A fitted model's guesses for possibly hypothetical materials

ML-r2SCAN+U run on orthorhombic Bi₂Lu₂Ga₂O₉ (bismuth lutetium gallium oxide) (space group Pbam, #55), (211) facet, from the bulk band edges finished: IP = 6.14 eV
ML-r2SCAN+rVV10 run on a-Zr-Ta-La-O (cation ratio Zr:Ta:La = 75:18:7) (remark: a learned potential made the glass) finished: Young's modulus of elasticity = 127 GPa
ML-r2SCAN meta-GGA run on Sr3PdNb2O9 (space group P-3m1) finished: estimated electronic band gap = 1.28 eV
ML-r2SCAN meta-GGA run on tetragonal Y₁₂P₂Ru₂C₃ (space group I4̄m2, #119) finished: plasma frequency = 1.42 eV